Surrogate-model predictions

Calculations on a film of TaN (100) (Fm-3m) on V3B2 (100) (P4/mbm) with ML-r²SCAN+rVV10 yield a W_sep of 5.22 J m-2.
Calculations on a film of ZrGe2 (021) (Cmcm) on NbC (100) (Fm-3m) with ML-r²SCAN+rVV10 yield a W_sep of 1.46 J m-2.
Calculations on a film of TiAl3 (101) (I4/mmm) on ScAuSn (110) (F-43m) with ML-r²SCAN+rVV10 (remark: this method failed a lab check: work of separation) yield a W_sep of 2.71 J m-2.
With ML-r²SCAN+rVV10, we obtain for a film of TaB2 (10-12) (P6/mmm) on YAg (110) (Pm-3m) a W_sep of 3.36 J m-2.